Neural-network predictions for known or invented materials (not first-principles results).

ML-r2SCAN+D3 run on a-Ga₁₁Ge₃₇S₄₈Sb₄ (remark: a learned potential made the glass) finished: estimated Eg excluding tail states = 1.61 eV
ML-r2SCAN+rVV10 run on K₃Ce₃MgSe₂S₆ in #166 finished: compression modulus = 42.5 GPa
ML-r2SCAN meta-GGA run on CrThN₂(103) surface in #129 finished: work function φ = 3.04 eV
ML-HSEsol run on ordered Mg₀.₅Zn₀.₅Te₀.₂₅Se₀.₇₅ in #5 finished: ε(0) = 7.9